# Machine-learning estimates

We ran ML-r2SCAN+rVV10 on Fdd2 Ba3P4(010) on I41/amd HfSiO4(110) (remark: this method failed a lab check) and found that its work of separation is 0.64 J/m².

When a Hf₅Ge₃(101̄0)/tantalum(V) nitride (001) stack is calculated with ML-r2SCAN+rVV10 (remark: this method failed a lab check), the work of separation is 3.78 J/m².

When a CaZnF₄(001)/InGaSb₂(100) [zincblende (110)] stack is calculated with ML-r2SCAN+rVV10 (remark: this method failed a lab check), the work of separation is 0.45 J/m².

We ran ML-r2SCAN+rVV10 on Cmcm YGe(001) on P42/nmc HfO2(001) (remark: this method failed a lab check) and found that its work of separation is 1.38 J/m².